All values below are estimates from a machine-learned model of what the named method would give, not calculations or measurements. Some random noise has been added.

[ML-predicted HSE06 hybrid DFT] The trap binding energy (last interstitial only, all species neutral, positive if trapped) for the complex formed when one Fe atom in an interstitial position joins a vacancy with two Ga on neighbouring lattice sites in diamond-cubic Ge (Fd-3m) is 3.1 eV.
The relaxed adhesion energy (work per area to split the interface, minimized over which surface keeps the impurity) obtained with ML-predicted r2SCAN meta-GGA for Ga2O3 (100) (β-gallia type) coated with W (110), with 4.3e14 H atoms per square centimetre at the boundary (remark: not checked against measurements) is about 0.58 J m-2.
In the ML-predicted r²SCAN+rVV10 description of the Rh (111)/monoclinic tungsten trioxide-type WO3 (010) interface with H at a coverage of 1/2 ML (remark: this method failed a lab check: a work of adhesion's change between two substrates), the relaxed interfacial work of separation is 0.6 J m-2.
If you need the incremental binding energy (separate cluster and interstitial minus the combined complex, all neutral) for diamond-cubic Ge (Fd-3m) containing Ru at an interstitial site attached to a complex of one vacancy and one Bi on adjoining lattice sites, ML-predicted HSE06 hybrid DFT gives 2.70 eV.
The predicted binding energy (positive if they attract) (between neutral defects) for the Fe-Li pair (Fe_Ge–Li_i) in zinc-blende Si0.5Ge0.5 (ordered alloy), using ML-predicted HSE06 hybrid DFT, is 1.6 eV.
ML-predicted HSE06 hybrid DFT binding energy Eb for neutral pair from neutral constituents (isolated defects minus complex) for Ti on Si's site next to interstitial Ag in diamond cubic Si (Fd-3m): 2.5 eV.
For an overlayer of Pd (111) on CrB-type VB (111) with an amount of S equivalent to 0.19 ML at the buried interface (remark: this method has passed no lab check, and failed one on pairs that react), the relaxed work of separation (cost per unit area of detaching the film, with the impurity on the more favourable face) expected from ML-predicted r²SCAN+rVV10 is 2.8 J m-2.
Note on an interstitial Pd atom at the boundary between SiGe (110) and a film of NbC (remark: an idealized interface): segregation energy with ML-predicted r2SCAN meta-GGA is -1.7 eV.
We report the ML-predicted HSE06 hybrid DFT binding energy (positive if they attract) (between neutral defects) for Br on Si's site next to interstitial Au in zinc-blende SiGe (F-43m, an ordered alloy) as 2.7 eV.
Next is Hf-terminated orthorhombic perovskite-type SrHfO3 (101) covered first with a sheet density of 1.2e15 O atoms per cm² and then with W (110) (remark: not checked against measurements), where ML-predicted r2SCAN meta-GGA puts the relaxed film-substrate work of separation at 0.85 J m-2.
The E_bind (neutral pair from neutral constituents, energy cost of separating the pair) for the Li_Al-W_Al associate in alpha-aluminum(III) oxide (R-3c), according to ML-predicted HSE06 hybrid DFT, is about 3.3 eV.
For a system consisting of Bi (0001) in contact with Ta-terminated aluminium diboride-type TaB2 (0001) across an interface containing a sheet density of 1.2e15 Cl atoms per cm² (remark: this method has passed no lab check, and failed one on pairs that react), the ML-predicted r²SCAN+rVV10 relaxed separation work is 0.3 J m-2.
In ML-predicted r2SCAN meta-GGA, the relaxed work of adhesion associated with an overlayer of Nb (110) on HfO2 (101) (tetragonal zirconia type) with Si at a dose of 1.5e14 cm^-2 at the buried interface (remark: not checked against measurements) is 1.5 J m-2.
Estimated segregation energy for the S interstitial at the boundary between Si (110) and a film of YIn3 (remark: an idealized interface) (ML-predicted r2SCAN meta-GGA): -3.8 eV.
